# ML estimates for materials that may not exist

Compound	Space group	Method	Result
Ac3TaO7	Cmcm	ML-r2SCAN, quasi-harmonic to first order	r²SCAN orientation-averaged coefficient of linear thermal expansion at room temperature 7.2 ×10⁻⁶ K⁻¹
HfGeH4Ir	Pmn2_1	ML-r2SCAN, quasi-harmonic to first order	r²SCAN orientation-averaged coefficient of linear thermal expansion at room temperature 11.7 ×10⁻⁶ K⁻¹
CaBi(PO4)Cl2	P-1	ML-r²SCAN	average linear thermal expansion coefficient at room temperature 17.1 ×10⁻⁶ K⁻¹
scandium arsenide	I4_1md	ML-r²SCAN	average linear thermal expansion coefficient at room temperature 10.5 ×10⁻⁶ K⁻¹
Mg2ZrCd3Se6	P-43m	ML-r2SCAN, quasi-harmonic to first order	r²SCAN orientation-averaged coefficient of linear thermal expansion at room temperature 5.8 ×10⁻⁶ K⁻¹
HfGe3O8	Pmn21	ML-r2SCAN, quasi-harmonic to first order	r²SCAN orientation-averaged coefficient of linear thermal expansion at room temperature 5.1 ×10⁻⁶ K⁻¹
CaRuNiSi2	I-4m2	ML-r2SCAN, quasi-harmonic to first order	r²SCAN orientation-averaged coefficient of linear thermal expansion at room temperature 9.2 ×10⁻⁶ K⁻¹
Sc2Al5SbRh	P63/mmc	ML-r²SCAN	average linear thermal expansion coefficient at room temperature 11.5 ×10⁻⁶ K⁻¹
LiZr2Ta3N6	P63/mcm	ML-r2SCAN, quasi-harmonic to first order	r²SCAN orientation-averaged coefficient of linear thermal expansion at room temperature 6.3 ×10⁻⁶ K⁻¹
U5Ga6Fe5Rh4	P1	ML-r2SCAN, quasi-harmonic to first order	r²SCAN orientation-averaged coefficient of linear thermal expansion at room temperature 11.6 ×10⁻⁶ K⁻¹
Sc2Zr2O7	C2/m	ML-r2SCAN, quasi-harmonic to first order	r²SCAN orientation-averaged coefficient of linear thermal expansion at room temperature 1.7 ×10⁻⁶ K⁻¹
Mg3TiSn2N6	Pmc21	ML-r2SCAN, quasi-harmonic to first order	r²SCAN orientation-averaged coefficient of linear thermal expansion at room temperature 4.3 ×10⁻⁶ K⁻¹
Pu2MnIn2Ga2Si	Amm2	ML-r2SCAN, quasi-harmonic to first order	r²SCAN orientation-averaged coefficient of linear thermal expansion at room temperature 16.3 ×10⁻⁶ K⁻¹
CaSc5Cu3Ag4	Pc	ML-r2SCAN, quasi-harmonic to first order	r²SCAN orientation-averaged coefficient of linear thermal expansion at room temperature 14.3 ×10⁻⁶ K⁻¹
LiNMo2B12	Pc	ML-r2SCAN, quasi-harmonic to first order	r²SCAN orientation-averaged coefficient of linear thermal expansion at room temperature 4.9 ×10⁻⁶ K⁻¹
Sr3Cr2SeO9	P6_3/mmc	ML-r2SCAN, quasi-harmonic to first order	r²SCAN orientation-averaged coefficient of linear thermal expansion at room temperature 11.7 ×10⁻⁶ K⁻¹